film of ZrB2(11-20) on Ge2Sb2Te5(0001)
functional: ML-r²SCAN+rVV10 with HSE06 band edges
remark: this method failed a lab check
n-type Schottky barrier: 0.08 eV

film of MgAg(110) on cubic C(111)
functional: ML-r²SCAN+rVV10 with HSE06 band edges
remark: this method failed a lab check
n-type Schottky barrier: 4.29 eV

film of Pt2Te3(0001) on AlGaAs2(100) [zincblende (110)]
functional: ML-r²SCAN+rVV10 with HSE06 band edges
remark: this method failed a lab check
n-type Schottky barrier: 1.08 eV

film of Nb5Si3(100) on BaS(100)
functional: ML-r²SCAN+rVV10 with HSE06 band edges
remark: this method failed a lab check
n-type Schottky barrier: 0.30 eV

film of NiAl(110) on Sr4As2O(101), fit 3
functional: ML-r²SCAN+rVV10 with HSE06 band edges
remark: this method failed a lab check
n-type Schottky barrier: 0.65 eV

film of SrSn2As2(0001) on tetragonal GeO2(100)
functional: ML-r²SCAN+rVV10 with HSE06 band edges
remark: this method failed a lab check
n-type Schottky barrier: -0.18 eV

film of TaN(10-10) (P-62m) on BaGeF6(11-20), fit 3
functional: ML-r²SCAN+rVV10 with HSE06 band edges
remark: this method failed a lab check
n-type Schottky barrier: 1.30 eV

film of Sr(0001) on ZrSiO4(110)
functional: ML-r²SCAN+rVV10 with HSE06 band edges
remark: this method failed a lab check
n-type Schottky barrier: 1.07 eV

Pnnm CrB4(100) on Fm-3m CrN(100)
functional: ML-r²SCAN+rVV10 with HSE06 band edges
remark: this method failed a lab check
n-type Schottky barrier: 0.39 eV

film of Mo3Si(100) on MnTe(10-10)
functional: ML-r²SCAN+rVV10 with HSE06 band edges
remark: this method failed a lab check
n-type Schottky barrier: 0.91 eV

film of Pd3Te2(010) on TmOI(001)
functional: ML-r²SCAN+rVV10 with HSE06 band edges
remark: this method failed a lab check; 4f levels left out
n-type Schottky barrier: 1.51 eV

film of HfMo2(100) on Ta3N5(110)
functional: ML-r²SCAN+rVV10 with HSE06 band edges
remark: this method failed a lab check
n-type Schottky barrier: 0.28 eV

film of Nb5Se4(110) on orthorhombic CsPbBr3(010)
functional: ML-r²SCAN+rVV10 with HSE06 band edges
remark: this method failed a lab check
n-type Schottky barrier: 0.29 eV

film of PtSi(101) on ZrCoBi(110)
functional: ML-r²SCAN+rVV10 with HSE06 band edges
remark: this method failed a lab check
n-type Schottky barrier: 0.51 eV

I4/mmm ZrH2(101) on P31c Si3N4(10-10)
functional: ML-r²SCAN+rVV10 with HSE06 band edges
remark: this method failed a lab check
n-type Schottky barrier: 3.86 eV

film of HfSiS(001) on MgB7(011)
functional: ML-r²SCAN+rVV10 with HSE06 band edges
remark: this method failed a lab check
n-type Schottky barrier: 1.08 eV

Fm-3m Ag(100) on P63/mmc Mg3BN3(10-10)
functional: ML-r²SCAN+rVV10 with HSE06 band edges
remark: this method failed a lab check
n-type Schottky barrier: 1.23 eV

film of Al(111) on YFeO3(110)
functional: ML-r²SCAN+rVV10 with HSE06 band edges
remark: this method failed a lab check
n-type Schottky barrier: 0.91 eV

film of TiSi2(010) (Cmcm) on Bi2Al4O9(100)
functional: ML-r²SCAN+rVV10 with HSE06 band edges
remark: this method failed a lab check
n-type Schottky barrier: 1.41 eV

film of TiO(001) on TiO2(101) (I4_1/amd)
functional: ML-r²SCAN+rVV10 with HSE06 band edges
remark: this method failed a lab check
n-type Schottky barrier: 0.02 eV

Fm-3m Cu(111) on R-3m RbNdO2(0001)
functional: ML-r²SCAN+rVV10 with HSE06 band edges
remark: this method failed a lab check; 4f levels left out
n-type Schottky barrier: 4.12 eV

film of CuAl2(110) on CaGe2O5(10-1)
functional: ML-r²SCAN+rVV10 with HSE06 band edges
remark: this method failed a lab check
n-type Schottky barrier: 0.91 eV

film of LaMg(100) on InP(110)
functional: ML-r²SCAN+rVV10 with HSE06 band edges
remark: this method failed a lab check
n-type Schottky barrier: 0.37 eV

film of TiGe2(001) on Sm2O2S(0001)
functional: ML-r²SCAN+rVV10 with HSE06 band edges
remark: this method failed a lab check; 4f levels left out
n-type Schottky barrier: 1.13 eV

film of Cu(110) on Ca2Si(011)
functional: ML-r²SCAN+rVV10 with HSE06 band edges
remark: this method failed a lab check
n-type Schottky barrier: 0.40 eV

film of MoP(0001) on BeSiN2(100)
functional: ML-r²SCAN+rVV10 with HSE06 band edges
remark: this method failed a lab check
n-type Schottky barrier: 3.44 eV

film of TiRu(110) on hexagonal BN(0001)
functional: ML-r²SCAN+rVV10 with HSE06 band edges
remark: this method failed a lab check
n-type Schottky barrier: 2.20 eV

Fm-3m NdTe(100) on Cmcm AgCuS(010)
functional: ML-r²SCAN+rVV10 with HSE06 band edges
remark: this method failed a lab check; 4f levels left out
n-type Schottky barrier: 0.28 eV

film of MoP(10-11) on CuGaSe2(110), fit 2
functional: ML-r²SCAN+rVV10 with HSE06 band edges
remark: this method failed a lab check
n-type Schottky barrier: 0.48 eV

film of Cr3C2(101) on K2NiS2(011) (Immm)
functional: ML-r²SCAN+rVV10 with HSE06 band edges
remark: this method failed a lab check
n-type Schottky barrier: 0.43 eV

film of monoclinic MoTe2(001) on BaO(100)
functional: ML-r²SCAN+rVV10 with HSE06 band edges
remark: this method failed a lab check
n-type Schottky barrier: 2.47 eV

film of Ta4AlC3(0001) on K2MgH4(001)
functional: ML-r²SCAN+rVV10 with HSE06 band edges
remark: this method failed a lab check
n-type Schottky barrier: 2.19 eV